Approximate values: calculated results with some random noise added.

The predicted ΔE_seg (bulk Si → interface) for substitutional Ge on the Si site at the GaP/Si(001) interface (1.69×10¹⁴ per cm²), using approximate r2SCAN, is about 0.0 eV.
Note that the approximate PBE0 E(0/2-) - E_VBM for the In-F pair (In_Hf–F_i) in monoclinic HfO2 (P21/c) (remark: In_Hf–F_i(0) can rearrange into a lower defect; the host may rearrange around In_Hf–F_i(0); In_Hf–F_i can rearrange into a lower defect) is 2.1 eV.
Within approximate r2SCAN, the energy for Ga-site substitution in the Al0.25Ga0.75N interior with respect to the main interfacial site for Al- or Ga-site Ge at the Al0.25Ga0.75N-on-GaN(0001) interface (2.85×10¹⁴ per cm²) comes to 0.18 eV.
Turning to the C-C pair (C_As–C_As) in CuAu-I ordered GaInAs2 (P-4m2, an ordered alloy) (remark: the host may rearrange around C_As–C_As(0)), the approximate HSE06 metastable E(+/0) - E_VBM amounts to 0.64 eV.
At the approximate r2SCAN level, the ΔE_seg (bulk Si → interface) for the Si0.75Ge0.25/Si(110) heterostructure with an interfacial Ge or Si atom replaced by Al (0.6×10¹⁴ per cm²) (remark: the alloy is an ordered stand-in) is -0.11 eV.
In the approximate HSE06 + spin-orbit coupling description of In0.5Ga0.5P/AlAs on GaAs(110), the valence band discontinuity ΔE_v (positive if higher in In0.5Ga0.5P) is about -0.12 eV.
For interstitial Cl at the InAs/GaSb(001) interface (1.33×10¹⁴ per cm²), the shift in band alignment of InAs with respect to GaSb at the approximate HSE06 level of theory is 0.14 eV.
The short answer is that the approximate r2SCAN+rVV10 with HSE06 band edges valence band discontinuity ΔE_v (positive if higher in Sr3Sn2O7) for the orthorhombic Sr3Sn2O7(100)/defect chalcopyrite ZnAl2Se4(100) heterointerface is about 1.96 eV.
Turning to F as an interstitial at the interface of In0.5Ga0.5As on InP(001) (1.43×10¹⁴ per cm²), the approximate HSE06 energy of segregation to the interface from within In0.5Ga0.5As amounts to -0.1 eV.
According to approximate HSE06, the metastable E(-/2-) - E_VBM for the Mg-Cu pair (Mg_Al–Cu_i) in sapphire (Al2O3) (remark: the host may rearrange around Mg_Al–Cu_i(-2); Mg_Al–Cu_i can rearrange into a lower defect) equals 7.62 eV.
The approximate HSE06 result for the pairing energy (Fermi energy at mid-gap, > 0 is attractive) of the C-La pair (C_O–La_Hf) in baddeleyite-type HfO2 is about 1.3 eV.
The conduction band discontinuity ΔE_c (positive if higher in MoSeS) for a vertical MoSeS/MoS2 heterostructure of monolayers, according to approximate r2SCAN+rVV10 with HSE06 band edges, is about -0.3 eV.
What does approximate r2SCAN give for the barrier to migration in the [0 1 0] direction of As_i migration in α-quartz GeO2 (triply positive)? 0.7 eV.
System: the orthorhombic V2MoO8(010)/cubic PbTiO3(110) heterointerface; functional: approximate r2SCAN+rVV10 with HSE06 band edges; conduction band discontinuity ΔE_c (positive if higher in V2MoO8): about -1.6 eV.
Approximate r2SCAN+rVV10 predicts the ideal work of separation (W_sep) for the interface between Pd(111) and ScPO4(100) (remark: this method failed a lab check: a work of adhesion's change between two substrates) to be 1.5 J/m^2.
If you need the ΔG_seg (bulk → GB) for Cu with Pb in solid solution (700 K), approximate r2SCAN gives about -0.79 eV.
Approximate r2SCAN | the Fe-vacancy pair (Fe_Ti–Va_O) in antiferrodistortive TiSrO3 (remark: sensitive to the host's soft mode; the perfect host can distort, which the reference lacks) | pairing energy ((Fe_Ti–Va_O)[0] formed from Fe_Ti[2-] + Va_O[2+], > 0 is attractive) | about 0.2 eV
